A fitted model's guesses.

## Br1 Cl1 O2 W1 (No. 164)
ML-r²SCAN+rVV10 and r²SCAN results
strongest infrared line: 680 cm-1

## Sr2VO4Br (Pbcm)
ML-r2SCAN results
strongest infrared line: 823 cm-1

## CrIn2F6 (C2/c)
ML-r²SCAN+U+rVV10 and HSE06 results
strongest infrared line: 431 cm-1

## Na2ZnAlF7 (Imma)
ML-r2SCAN results
strongest infrared line: 581 cm-1

## barium calcium tungstate (No. 148)
ML-r2SCAN results
strongest infrared line: 516 cm-1

## Co1 H10 N4 O8 S2 (No. 2)
ML-r²SCAN+U+rVV10 and HSE06 results
strongest infrared line: 3267 cm-1

## SrZnNiO3 (P21/m)
ML-r²SCAN+U and HSE06 results
strongest infrared line: 340 cm-1

## Bi1 F1 Mg1 S2 (No. 99)
ML-r2SCAN results
strongest infrared line: 191 cm-1

## Cr1 Na1 O8 W2 (No. 13)
ML-r²SCAN+U and HSE06 results
strongest infrared line: 628 cm-1

## Al2TiSr8 (C2/m)
ML-r²SCAN+U results
strongest infrared line: 174 cm-1

## manganese thiogallate (No. 121)
ML-r²SCAN+rVV10 and PBEsol+U results
strongest infrared line: 302 cm-1

## H3 O9 P3 Y2 (No. 176)
ML-r2SCAN results
strongest infrared line: 1108 cm-1

## Ga4 Mg1 Se4 Te4 Zn1 (No. 1)
ML-r²SCAN+rVV10 and r²SCAN results
strongest infrared line: 249 cm-1

## Er1 La1 O3 (No. 62)
ML-r2SCAN results
strongest infrared line: 283 cm-1

## MgB2S6 (Cmce)
ML-r2SCAN results
strongest infrared line: 677 cm-1

## ScSi2Sb3S10 (P-1)
ML-r2SCAN results
strongest infrared line: 467 cm-1

## Cr1 Li1 Lu6 O26 W5 (No. 157)
ML-r2SCAN results
strongest infrared line: 501 cm-1

## LuF3 (Cmcm)
ML-r2SCAN results
strongest infrared line: 272 cm-1

## Al4 Hg2 La3 S17 Sb3 (No. 11)
ML-r²SCAN+rVV10 and r²SCAN results
strongest infrared line: 347 cm-1

## Cr1 O48 Si23 (No. 5)
ML-r2SCAN results
strongest infrared line: 1069 cm-1

## copper magnesium tin sulfide (No. 111)
ML-r²SCAN+rVV10 and r²SCAN results
strongest infrared line: 329 cm-1

## BaSr2MgS4O12 (C2/c)
ML-r2SCAN results
strongest infrared line: 959 cm-1

## MgO2 (C2/c)
ML-r2SCAN results
strongest infrared line: 388 cm-1

## Pd1 S6 Sr2 Zr1 (No. 87)
ML-r²SCAN+U and HSE06 results
strongest infrared line: 210 cm-1